R-3m LiPb(11-20) on Pmc21 AlGaN2(010) [wurtzite (10-10)] | ML-r²SCAN+rVV10 (remark: this method failed a lab check) | work of separation: 1.47 J m⁻²
ScTi2CN2 [C2/m], (51-1) facet | ML-RPBE | Ead of H using RPBE: 0.06 eV
HfPd2Pt [P4/mmm], neutral Pd vacancy, Pd-rich | ML-r2SCAN | defect formation enthalpy ΔHf: 2.06 eV
Lu2Si2O7 [C2/m], neutral O vacancy, O-rich | ML-r2SCAN | defect formation enthalpy ΔHf: 6.01 eV
GaAs (100) contacted by SrGe | ML-r2SCAN | specific interfacial energy: -0.40 J m⁻²
SiO2-La2O3-Y2O3 glass (molar ratio 75.8:14.3:9.9) | ML-HSE06 (remark: a learned potential made the glass) | predicted bandgap energy with band tails included: 5.82 eV
FeIn2Se3S [P-1] | ML-r²SCAN+rVV10 | predicted electronic band gap: 0.37 eV
ScZrNiCu [F-43m] | ML-r2SCAN | free-carrier plasma frequency: 4.22 eV
ZrTi2Zn2NiO9 [I4/mmm], evaluated at temperature T = 300 K | ML-r2SCAN | isotopically pure κph: 6.4 W/mK
P63/mmc Be(0001) on Fm-3m K2Te(111) | ML-r²SCAN+rVV10 with HSE06 band edges (remark: this method failed a lab check) | φBn: 2.49 eV
rock salt-structured VN (110) with a Pt3Sn (111) overlayer | ML-r²SCAN+rVV10 (remark: this method failed a lab check) | work of separation: 2.88 J m⁻²
Ba3Sb6O6Fe8 [P-3], (10-10) facet, from the bulk band edges | ML-r2SCAN | ionisation energy: 3.95 eV